# A fitted model's guesses for known or invented materials (not simulated directly)

Q: What does ML-r2SCAN+rVV10 give for cubic VGe₃P₅ (#195)?
A: The estimated band gap Eg is 0.00 eV.